Surrogate-model predictions

Q: What does ML-HSE06 give for N on O's site next to Se on O's site in alpha-Al2O3 in R-3c (remark: shallow levels aren't counted)?
A: The trap level E_t − E_v (2+/1+) is 1.58 eV.